Machine-learning estimates for real and hypothetical materials (not simulated directly)

- Bi<sub>2</sub>MnGeS<sub>6</sub> in R3: ML-r²SCAN ε<sub>∞</sub> (r2SCAN) 11.4
- amorphous Hf54In46 oxynitride with 42% N: ML-r2SCAN+rVV10 (remark: a learned potential made the glass) formation energy -2.13 eV atom⁻¹
- MgHf4Pd15 in P4/mmm, (100) surface: ML-r²SCAN electron work function 4.38 eV
- tetragonal YAuF6 in P4/ncc, no. 130: ML-r2SCAN+rVV10 electron effective mass m* 4.4 m0
- Ag<sub>4</sub>TeSe<sub>5</sub> in P-1: ML-HSE estimated bandgap energy 0.31 eV
- GdGaN<sub>2</sub> in R-3c: ML-HSE estimated bandgap energy 2.61 eV
- BaTi<sub>0.75</sub>Hf<sub>0.25</sub>O<sub>3</sub>/KNbO<sub>3</sub> grown on Sr<sub>0.5</sub>Pb<sub>0.5</sub>SnO<sub>3</sub>(001): an ML model of a dielectric-dependent hybrid+SOC (remark: this method failed a lab check) valence-band offset (first layer minus the second layer) -0.16 eV
- Al0.625Ga0.375As/AlAs0.75P0.25 on GaAs(001): ML-HSE06+SOC (remark: this method failed a lab check) conduction-band offset (second layer minus the first layer) -0.33 eV
- Cs<sub>6</sub>TlInSb<sub>4</sub> in P2<sub>1</sub>/m, (101) facet: ML-r²SCAN surface energy 0.15 J m-2
- LiCuCO<sub>3</sub> in P2<sub>1</sub>/c, nitrogen at the oxygen position (N<sub>O</sub>): ML-r2SCAN with HSE06 band edges (remark: further charges may be stable) E(+/0) - E<sub>VBM</sub> 0.18 eV
- HfTi<sub>3</sub>O<sub>8</sub> in P3, (10-11) facet: an ML model of the study of adsorption in HSE06+D4 (starting from r2SCAN's structures) H<sub>2</sub>O adsorption energy (HSE06+D4) -1.20 eV
- Sr<sub>3</sub>CaSb<sub>2</sub>O<sub>9</sub> in C2/c: ML-r²SCAN electron effective mass m* 0.44 m0
- Ba<sub>2</sub>Ge in Pnma, samarium at the barium position (Sm<sub>Ba</sub>), in the growth that favours it most: ML-r2SCAN with HSE06 band edges (remark: further charges may be stable) defect formation energy at mid-gap -0.06 eV
- glassy Ge–Sb–Se (41 at.% Ge, 23 at.% Sb and 36 at.% Se): ML-r²SCAN (remark: a learned potential made the glass) static relative permittivity ε<sub>r</sub> 25.5
- Zn0.5625Cd0.4375Se/InAs0.8125Sb0.1875 on In0.75Al0.25As(001): ML-HSE06+SOC (remark: this method failed a lab check) valence-band offset (first layer minus the second layer) -1.07 eV
- glassy tantalum titanium oxide (Ti/(Ta+Ti) = 0.34): ML-r²SCAN (remark: a learned potential made the glass) static relative permittivity ε<sub>r</sub> 22.0